Estimates, from a fitted model

For each compound: ML-estimated linear thermal expansion coefficient [10⁻⁶ K⁻¹]; ML-estimated enthalpy of formation [eV/at.]
Mg0.8Cd0.2SiS3, 10.1, -1.12
NaEuO3, 16.1, -2.32
InCaPO (P4/nmm, No. 129), 11.0, -1.69
Mo2TiCoC2, 7.2, -0.38
KErCr2O8 (C2/m, No. 12), 15.5, -2.34
B2PtO4, 4.0, -2.02
AlIn2As3, 5.4, -0.39
ordered Ge0.75Sn0.25O2, 5.3, -1.96
MgGeO2, 10.6, -2.19
CuZn2AlSe4, 8.4, -0.83
NaAgS, 26.6, -0.70
Sn0.84Ge0.16Te, 18.4, -0.30
LuPt, 13.0, -1.18
Si2Br2O3, 19.5, -2.35
NaSrV3O9, 10.0, -2.59
Li3ZnGeP3, 14.7, -0.55